Surrogate-model predictions

α-quartz SiO2 [P3221], Cu on Si's site next to Ge on Si's site by ML-predicted HSE06 => binding energy (positive if they attract) (Fermi level at the valence band's top) 0.13 eV
InGaZnO4 [P2/m], Al on Ga's site next to interstitial K, an ordered alloy by ML-estimated HSE06 => binding energy (positive if they attract) (Al_Ga(0) + K_i(+1) → Al_Ga–K_i(+1)) 0.07 eV
corundum (aluminium oxide), C–Ta complex (C_Al–Ta_Al) by ML-predicted HSE06 => binding energy (positive if they attract) (Fermi level at the valence band's top) -0.3 eV
bixbyite indium sesquioxide, Ag–F complex (Ag_In–F_O) by estimated HSE06 => binding energy (positive if they attract) (Ag_In(-2) + F_O(+1) → Ag_In–F_O(-1)) 1.23 eV
cubic diamond (carbon), Si–Li complex (Si_C–Li_i) by ML-HSE06 => binding energy (positive if they attract) (between neutral defects) 0.49 eV
monoclinic hafnium dioxide, Br–Ni complex (Br_O–Ni_i) by ML-predicted HSE06 => binding energy (positive if they attract) (Br_O(+1) + Ni_i(0) → Br_O–Ni_i(+1)) 0.41 eV
zinc-blende SiGe [F-43m], As on Ge's site next to W on Ge's site, an ordered alloy by ML-HSE06 => binding energy (positive if they attract) (As_Ge(+1) + W_Ge(0) + e⁻ → As_Ge–W_Ge(0)) 0.18 eV
monoclinic ZrO2 [P21/c], Ge on Zr's site next to Te on O's site by surrogate HSE06 => binding energy (positive if they attract) (Fermi level at mid-gap) 1.63 eV
β-trisilicon tetranitride, Br–Fe complex (Br_N–Fe_i) by ML-estimated HSE06 => binding energy (positive if they attract) (Fermi level at mid-gap) 0.08 eV
rutile germanium oxide [#136], Cu–Ga complex (Cu_Ge–Ga_Ge) by surrogate HSE06 => binding energy (positive if they attract) (between neutral defects) 0.75 eV
CuAu-I ordered InGaAs2 [P-4m2], Ag on In's site next to interstitial Be, an ordered alloy by ML-predicted HSE06 => binding energy (positive if they attract) (between neutral defects) 2.45 eV
wurtzite aluminium nitride [#186], Be–Nb complex (Be_Al–Nb_Al) by ML-HSE06 => binding energy (positive if they attract) (Be_Al(-1) + Nb_Al(+1) → Be_Al–Nb_Al(0)) 0.75 eV
wurtzite beryllia [#186], S–Co complex (S_O–Co_i) by estimated HSE06 => binding energy (positive if they attract) (S_O(0) + Co_i(+1) → S_O–Co_i(+1)) 0.47 eV
diamond cubic Si [Fd-3m], interstitial Mn next to interstitial Ni by surrogate HSE06 => binding energy (positive if they attract) (Fermi level at the valence band's top) 0.22 eV
fluorite calcium difluoride, Ta–F complex (Ta_Ca–F_i) by ML-HSE06 => binding energy (positive if they attract) (Fermi level at mid-gap) 1.3 eV
wurtzite gallium(III) nitride [#186], F–S complex (F_N–S_N) by ML-predicted HSE06 => binding energy (positive if they attract) (Fermi level at mid-gap) -0.79 eV